Zn2MnMg2Te5 (No. 119) was studied in ML-r2SCAN + SOC, where its magnitude of the conduction-band spin splitting equals 0 meV.

Within ML-r2SCAN + SOC, Mg2CaSe3 (No. 164) is found to have a magnitude of the conduction-band spin splitting of 0 meV.